Estimated by a model fitted to DFT

1. film of FePt (101) on Ta2B (101): surrogate r²SCAN+rVV10 separation work 4.15 J/m^2
2. Fm-3m LaMg3(110) on P-43m Cu3NbS4(100): surrogate r²SCAN+rVV10 (remark: this method failed a lab check: work of separation) separation work 1.31 J/m^2
3. film of TiB (001) on Na2Te (110): surrogate r²SCAN+rVV10 (remark: this method failed a lab check: work of separation) separation work 1.21 J/m^2
4. film of RuAl (110) on LaScO3 (100): surrogate r²SCAN+rVV10 (remark: this method failed a lab check: work of separation) separation work 1.62 J/m^2
5. film of YbSi2 (10-11) on Pd4Se (110): surrogate r²SCAN+rVV10 separation work 3.66 J/m^2
6. RuAl (110)/CrB-structured YSi (111) interface: surrogate r²SCAN+rVV10 (remark: this method has passed no lab check, and failed one on pairs that react) ideal work of separation (W_sep) 3.08 J/m^2
7. Fd-3m MgCu2(110) on I4/mcm Ta5Ge3(110): surrogate r²SCAN+rVV10 separation work 3.53 J/m^2
8. film of Hf2Si (101) on SrGa4 (103): surrogate r²SCAN+rVV10 separation work 2.52 J/m^2
9. film of LaOF (001) on AlP (110): surrogate r²SCAN+rVV10 separation work 1.49 J/m^2
10. film of Pd (111) on Nb5Si3 (110): surrogate r²SCAN+rVV10 separation work 4.64 J/m^2
11. film of Nb5Se4 (100) on MgAl2Se4 (0001): surrogate r²SCAN+rVV10 (remark: this method failed a lab check: work of separation) separation work 0.17 J/m^2
12. film of LiF (100) on Cu2CdGeTe4 (001): surrogate r²SCAN+rVV10 separation work 0.24 J/m^2